# Approximate values from a learned model for real and hypothetical materials

ML-r2SCAN meta-GGA run on orthorhombic CrSr2N3 (space group Cmc21) finished: Young's modulus E = 100 GPa
ML-r2SCAN+U run on orthorhombic TiMg2Hf2Sr4O12 (space group Pna21) finished: Young's modulus E = 204 GPa
ML-r2SCAN+rVV10 run on hexagonal Nb3Cu8Te12Mo3S10 (space group P-6m2) finished: Young's modulus E = 48.5 GPa
ML-r2SCAN meta-GGA run on Y6Fe5Cu3Si2Ag4 (space group P-1) finished: Young's modulus E = 99 GPa
ML-r2SCAN meta-GGA run on rhombohedral Si3SnO6 (space group R-3) finished: Young's modulus E = 76 GPa
ML-r2SCAN meta-GGA run on NbO (space group P3m1) finished: Young's modulus E = 342 GPa
ML-r2SCAN meta-GGA run on rhombohedral NiHgO3 (space group R-3) finished: Young's modulus E = 94 GPa
ML-r2SCAN+rVV10 run on BiSB (space group C2/m) finished: Young's modulus E = 37.8 GPa
ML-r2SCAN meta-GGA run on tetragonal NpNa4Se5 (space group I4/m) finished: Young's modulus E = 40.9 GPa
ML-r2SCAN meta-GGA run on tetragonal BeFeGe (space group I4mm) finished: Young's modulus E = 316 GPa
ML-r2SCAN+U run on orthorhombic Cr4VCa4RaO14 (space group Cmcm) finished: Young's modulus E = 242 GPa
ML-r2SCAN meta-GGA run on trigonal V10Si6C (space group P-31m) finished: Young's modulus E = 357 GPa